Estimated by a model fitted to DFT

ML-r2SCAN+rVV10 gives Pm-3m RuAl(100) on Pa-3 RuTe2(100) (remark: this method failed a lab check: work of separation) an ideal work of separation (W$_{sep}$) of 3.08 J m-2.